Machine-learning estimates for real and hypothetical materials (not first-principles results).

When β-In0.25Ga1.75O3/β-Al1.5In0.5O3 on β-In0.25Ga1.75O3(001) is calculated with an ML model of a dielectric-dependent hybrid with spin–orbit coupling (remark: this method failed a lab check), the conduction band offset (β-Al1.5In0.5O3 relative to β-In0.25Ga1.75O3) is 0.94 eV.
When a KxAg1−xTaO3 (x = 0.5)/CaSnO3 heterostructure, pseudomorphic on SrZr0.5Ti0.5O3(001) is calculated with an ML model of a dielectric-dependent hybrid with spin–orbit coupling (remark: this method failed a lab check), the conduction band offset (CaSnO3 relative to K0.5Ag0.5TaO3) is 0.29 eV.
We ran an ML model of a dielectric-dependent hybrid with spin–orbit coupling on CaSnO3/K0.5Ag0.5TaO3 on CaZr0.75Ti0.25O3(001) (remark: this method failed a lab check) and found that its conduction band offset (K0.5Ag0.5TaO3 relative to CaSnO3) is -0.41 eV.
We ran an ML model of a dielectric-dependent hybrid with spin–orbit coupling on La0.5Y0.5ScO3/BiAl0.25Sc0.75O3 on SrTiO3(001) (remark: this method failed a lab check) and found that its conduction band offset (BiAl0.25Sc0.75O3 relative to La0.5Y0.5ScO3) is -2.02 eV.